The numbers that follow are not calculations or measurements: all are machine-learned estimates of what the specified method would give. Some random noise has been added.

If estimated r2SCAN is used for an interface between TiN and Ge(001) containing one vanadium atom in an interstitial position (remark: an idealized interface), the resulting segregation energy (final minus initial energy as the dopant leaves the semiconductor interior for the best interface site) is -3.07 eV.
We report the estimated r2SCAN relaxed film-substrate work of separation for the Ti(0001)/FeB-type TiB(210) interface with a sheet density of 6.8e14 Mg atoms per cm² (remark: not checked against measurements) as 2.6 J/m².
For a system consisting of an overlayer of Pd(001) on rutile-type TiO2(110) with 11.8 atoms/nm² of Cl at the buried interface (remark: not checked against measurements), the estimated r2SCAN relaxed work of separation (cost per unit area of detaching the film, with the impurity on the more favourable face) is about 0.3 J/m2.
The estimated HSE06 data give the attachment energy (one extra neutral interstitial joining a neutral cluster, positive if bound) for a single Ag interstitial bound to a cluster of two S substituted next to a vacancy in silicon as 3.7 eV.
Estimated r2SCAN | the Cu3Au(111)/rutile-type IrO2(110) boundary decorated with 8.3 atoms/nm² of F (remark: not checked against measurements) | relaxed separation energy per unit area | about 1.1 J/m2
